{"formula": "CaPr2SiO6", "sg": "Cc, #9", "xc": "ML-r2SCAN + spin-orbit coupling", "spin splitting of the valence band [meV]": 0.8}
{"formula": "La2SnO4(CN2)", "sg": "P-1, #2", "xc": "ML-r2SCAN + spin-orbit coupling", "spin splitting of the valence band [meV]": 0.0}
{"formula": "Cs4ZnCd3F12", "sg": "Im-3m, #229", "xc": "ML-r2SCAN + spin-orbit coupling", "spin splitting of the valence band [meV]": 0.0}
{"formula": "technetium(VII) oxide (Tc2O7)", "sg": "Pbca, #61", "xc": "ML-r2SCAN + spin-orbit coupling", "spin splitting of the valence band [meV]": 0.0}
{"formula": "RbK2MgCl5", "sg": "Immm", "xc": "ML-r2SCAN + spin-orbit coupling", "spin splitting of the valence band [meV]": 0.0}
{"formula": "Cs2Ba2AsP", "sg": "P4mm", "xc": "ML-r2SCAN + spin-orbit coupling", "spin splitting of the valence band [meV]": 0.0}
{"formula": "C10H16Br5Cu3N4Se2", "sg": "C2/c", "xc": "ML-r2SCAN + spin-orbit coupling", "spin splitting of the valence band [meV]": 0.0}
{"formula": "Ra2Li10AlP3S16", "sg": "P-1, #2", "xc": "ML-r2SCAN + spin-orbit coupling", "spin splitting of the valence band [meV]": 0.0}
{"formula": "Cs3KLi4Y8O16", "sg": "P1, #1", "xc": "ML-r2SCAN + spin-orbit coupling", "spin splitting of the valence band [meV]": 0.2}
{"formula": "Sr3Bi2H2O7", "sg": "P-1", "xc": "ML-r2SCAN + spin-orbit coupling", "spin splitting of the valence band [meV]": 0.0}
{"formula": "C5H6N2Te5", "sg": "P1, #1", "xc": "ML-r2SCAN + spin-orbit coupling", "spin splitting of the valence band [meV]": 42.7}
{"formula": "Rb3Ge2Cl7", "sg": "I4/mmm, #139", "xc": "ML-r2SCAN + spin-orbit coupling", "spin splitting of the valence band [meV]": 0.0}
{"formula": "TlBRh10F36", "sg": "P-1, #2", "xc": "ML-r2SCAN + spin-orbit coupling", "spin splitting of the valence band [meV]": 0.0}
{"formula": "RaLu2O4", "sg": "C2/m, #12", "xc": "ML-r2SCAN + spin-orbit coupling", "spin splitting of the valence band [meV]": 0.0}
{"formula": "C3H3RbN10O2", "sg": "P-1, #2", "xc": "ML-r2SCAN + spin-orbit coupling", "spin splitting of the valence band [meV]": 0.0}
{"formula": "MgAs3O8", "sg": "C2/m", "xc": "ML-r2SCAN + spin-orbit coupling", "spin splitting of the valence band [meV]": 0.0}
{"formula": "NaNpBr5", "sg": "C2/c, #15", "xc": "ML-r2SCAN + spin-orbit coupling", "spin splitting of the valence band [meV]": 0.0}
{"formula": "NaLi2AgS2", "sg": "Ibam, #72", "xc": "ML-r2SCAN + spin-orbit coupling", "spin splitting of the valence band [meV]": 0.0}
{"formula": "Zn2Cd2Te2SeS", "sg": "Cm, #8", "xc": "ML-r2SCAN + spin-orbit coupling", "spin splitting of the valence band [meV]": 0.1}
{"formula": "CuNO3F", "sg": "P21/c", "xc": "ML-r2SCAN + spin-orbit coupling", "spin splitting of the valence band [meV]": 0.0}
{"formula": "Ba2GeSiN4", "sg": "I-4, #82", "xc": "ML-r2SCAN + spin-orbit coupling", "spin splitting of the valence band [meV]": 0.2}
{"formula": "C13H9BrO", "sg": "P-1, #2", "xc": "ML-r2SCAN + spin-orbit coupling", "spin splitting of the valence band [meV]": 0.0}
{"formula": "Na6Ca5In2GeP6", "sg": "P6_3/mmc, #194", "xc": "ML-r2SCAN + spin-orbit coupling", "spin splitting of the valence band [meV]": 0.0}
{"formula": "CuZn4S4Br", "sg": "P213", "xc": "ML-r2SCAN + spin-orbit coupling", "spin splitting of the valence band [meV]": 0.0}